| compound | functional | remark | result |
|---|---|---|---|
| amorphous Ge0.9Lu0.1O1.95 on Si | ML-r2SCAN with hybrid band edges | a learned potential made the glass; this method failed a lab check | conduction-band offset ΔEc (Ge0.9Lu0.1O1.95 relative to Si) 0.56 eV |
| a-Zn0.9La0.1O1.05/4H-SiC | ML-r2SCAN with hybrid band edges | a learned potential made the glass; this method failed a lab check | conduction-band offset ΔEc (Zn0.9La0.1O1.05 relative to 4H-SiC) -1.69 eV |
| a-In2Si2O7/SiGe3 | ML-r2SCAN with hybrid band edges | a learned potential made the glass; this method failed a lab check | conduction-band offset ΔEc (In2Si2O7 relative to SiGe3) 0.55 eV |
| a-Ga0.6Al0.4O1.5/3C-SiC | ML-r2SCAN with hybrid band edges | a learned potential made the glass; this method failed a lab check | conduction-band offset ΔEc (Ga0.6Al0.4O1.5 relative to 3C-SiC) 0.61 eV |
| a-Lu0.6Sr0.4O0.79N0.34/1L-MoS2 | ML-r2SCAN with hybrid band edges | a learned potential made the glass; this method failed a lab check | conduction-band offset ΔEc (Lu0.6Sr0.4O0.79N0.34 relative to MoS2) 2.27 eV |
| a-Tb2O3/3C-SiC | ML-r2SCAN with hybrid band edges | a learned potential made the glass; this method failed a lab check; 4f levels left out | conduction-band offset ΔEc (Tb2O3 relative to 3C-SiC) 2.57 eV |
| a-B0.8Hf0.2O1.6/Ge7Sn | ML-r2SCAN with hybrid band edges | a learned potential made the glass; this method failed a lab check | conduction-band offset ΔEc (B0.8Hf0.2O1.6 relative to Ge7Sn) 4.38 eV |
| amorphous Tb0.6Zr0.4S1.7 on 4H-SiC | ML-r2SCAN with hybrid band edges | a learned potential made the glass; this method failed a lab check; 4f levels left out | conduction-band offset ΔEc (Tb0.6Zr0.4S1.7 relative to 4H-SiC) -0.11 eV |
| amorphous SnO2 on InGaAs2 | ML-r2SCAN with hybrid band edges | a learned potential made the glass; this method failed a lab check | conduction-band offset ΔEc (SnO2 relative to InGaAs2) -0.48 eV |
| amorphous TmPO4 on GaN | ML-r2SCAN with hybrid band edges | a learned potential made the glass; this method failed a lab check; 4f levels left out | conduction-band offset ΔEc (TmPO4 relative to GaN) 3.56 eV |
| a-Hf0.6P0.4O2.2/GaN | ML-r2SCAN with hybrid band edges | a learned potential made the glass; this method failed a lab check | conduction-band offset ΔEc (Hf0.6P0.4O2.2 relative to GaN) 3.08 eV |
| a-B0.5Zr0.5O1.07N0.46/GaN | ML-r2SCAN with hybrid band edges | a learned potential made the glass; this method failed a lab check | conduction-band offset ΔEc (B0.5Zr0.5O1.07N0.46 relative to GaN) 1.65 eV |
| a-BSmO3/Ge | ML-r2SCAN with hybrid band edges | a learned potential made the glass; this method failed a lab check; 4f levels left out | conduction-band offset ΔEc (BSmO3 relative to Ge) 3.35 eV |
| a-Si0.9La0.1O1.95/1L-WS2 | ML-r2SCAN with hybrid band edges | a learned potential made the glass; this method failed a lab check | conduction-band offset ΔEc (Si0.9La0.1O1.95 relative to WS2) 2.67 eV |
| a-Al0.5Sn0.5O1.5N0.17/1L-MoTe2 | ML-r2SCAN with hybrid band edges | a learned potential made the glass; this method failed a lab check | conduction-band offset ΔEc (Al0.5Sn0.5O1.5N0.17 relative to MoTe2) -0.53 eV |
| a-Ti0.9Y0.1O1.95/InGaAs2 | ML-r2SCAN with hybrid band edges | a learned potential made the glass; this method failed a lab check | conduction-band offset ΔEc (Ti0.9Y0.1O1.95 relative to InGaAs2) 1.50 eV |